{"compound": "ScY2P", "space_group": "Cmcm", "method": "ML-DFT (r2SCAN)", "plasmonic FOM (−Re ε/Im ε) at 633 nm": 0.03}
{"compound": "KAcTe2", "space_group": "R-3m", "method": "ML-r2SCAN+rVV10 shifted to the HSE06 gap", "optical anisotropy Δn in the long-wavelength limit": 0.122}
{"compound": "Ca8MgAg3Ge16Au12", "space_group": "P-3c1", "method": "ML-DFT (r2SCAN)", "ε2^inter(5 eV)": 6.28}
{"compound": "BaGaZn10", "space_group": "Pmmm", "method": "ML-DFT (r2SCAN)", "reflectance at a wavelength of 550 nm [%]": 73.1}
{"compound": "cubic InP(110) grown on rutile CoF2(100)", "method": "ML-r2SCAN+rVV10 with HSE06 band edges", "conduction-band edge of InP above that of CoF2 [eV]": -1.80}
{"compound": "Hf4AgPd3", "space_group": "Pm", "method": "ML-DFT (r2SCAN)", "elastic constant C13 [GPa]": 116}
{"compound": "Hf8Si", "space_group": "I4/mmm", "method": "ML-DFT (r2SCAN)", "wavelength of the dip in R(λ) [nm]": 453}
{"compound": "Pd3As5", "space_group": "Cmc21", "method": "ML-DFT (r2SCAN)", "mean atomic volume [Å3/atom]": 18.2}